These calculated values have been blurred a little, so none is exact.

Using approximate r2SCAN, we find that the E(solute at interface) − E(solute in bulk In0.5Ga0.5As) for Te_As or Te_P at the In0.5Ga0.5As/InP(001) interface (0.72 × 10¹⁴ atoms per square centimeter) is about 0.1 eV.
For reference, the approximate r2SCAN E(solute at interface) − E(solute in bulk GaAs) for F_i at the Al0.5Ga0.5As/GaAs(001) heterointerface (1.56 × 10¹⁴ atoms per square centimeter) is -0.78 eV.
Using approximate r2SCAN, we find that the E(solute at interface) − E(solute in bulk Si0.5Ge0.5) for an interstitial bromine impurity at the film-substrate interface of Si0.5Ge0.5 on Si(111) (1.95 × 10¹⁴ atoms per square centimeter) (remark: another sort of site lies lower; the alloy is an ordered stand-in) is 0.1 eV.
Our approximate r2SCAN estimate of the E(solute at interface) − E(solute in bulk GaAs) for F_i at the In0.25Ga0.75As/GaAs(001) heterointerface (0.78 × 10¹⁴ atoms per square centimeter) is -0.1 eV.
Modelling Te in place of As at the interface of In0.5Al0.5As on In0.5Ga0.5As(001) (1.44×10¹⁴ per cm²) with approximate HSE06, one finds that the E(solute at interface) − E(solute in bulk In0.5Ga0.5As) is about 0.06 eV.
